Properties predicted by machine learning for materials that may not exist.

We ran ML-r2SCAN meta-GGA on Hf3Zr6Sb4P2S6 (space group P63mc, no. 186) and found that its ħω_p is 2.3 eV.

We ran ML-r2SCAN meta-GGA on Y6HfMg16Ag3Pd (space group P-421m) and found that its ħω_p is 2.7 eV.

When LiNi2(O2)(AsO4)2 (space group Fddd, no. 70) is calculated with ML-r²SCAN+U, the ħω_p is 0.9 eV.

We ran ML-r2SCAN meta-GGA on Mg3ScPd12Au4 (space group I4/mmm, no. 139) and found that its ħω_p is 4.1 eV.

When Ca10Si6F (space group I-42m) is calculated with ML-r2SCAN meta-GGA, the ħω_p is 1.2 eV.

We ran ML-r2SCAN meta-GGA on SrAgIn2Sn (space group Imm2, no. 44) and found that its ħω_p is 4.1 eV.

When VPt2Ru (space group F-43m, no. 216) is calculated with ML-r2SCAN meta-GGA, the ħω_p is 4.5 eV.

When Y6Mg46Sc6SeS (space group Fm-3m, no. 225) is calculated with ML-r2SCAN meta-GGA, the ħω_p is 2.1 eV.

We ran ML-r2SCAN meta-GGA on RuIr2Zn9 (space group R-3m, no. 166) and found that its ħω_p is 3.7 eV.

We ran ML-r2SCAN meta-GGA on In2ScSe3 (space group C2/m) and found that its ħω_p is 1.8 eV.

We ran ML-r2SCAN meta-GGA on Zr2NbPd9 (space group P4/mmm, no. 123) and found that its ħω_p is 2.7 eV.

When Y3TaC (space group Pm-3m, no. 221) is calculated with ML-r2SCAN meta-GGA, the ħω_p is 2.8 eV.